ML estimates for materials that may not exist (not simulated directly)

With ML-r2SCAN meta-GGA, we obtain for Au2CuZnBa6 (space group R3) a density of states at the Fermi level of 0.76 per eV per atom.

With ML-r2SCAN meta-GGA, we obtain for Pd8SiGa2 (space group C2/m) a density of states at the Fermi level of 0.368 per eV per atom.

Calculations on Al2Zn3Ca (space group P6/mmm) with ML-r2SCAN meta-GGA yield a density of states at the Fermi level of 0.291 per eV per atom.

Calculations on Zn16RhLa2 (space group R3m) with ML-r2SCAN meta-GGA yield a density of states at the Fermi level of 0.402 per eV per atom.

With ML-r2SCAN meta-GGA, we obtain for LaYW2C3 (space group Cm) a density of states at the Fermi level of 0.278 per eV per atom.

Calculations on Zr9Sc2InPd8 (space group R3m) with ML-r2SCAN meta-GGA yield a density of states at the Fermi level of 0.79 per eV per atom.

Calculations on PtNiZr2La12Sr2 (space group P1) with ML-r2SCAN meta-GGA yield a density of states at the Fermi level of 1.05 per eV per atom.

With ML-r2SCAN meta-GGA, we obtain for Pb7ScRa3 (space group P-6m2) a density of states at the Fermi level of 0.493 per eV per atom.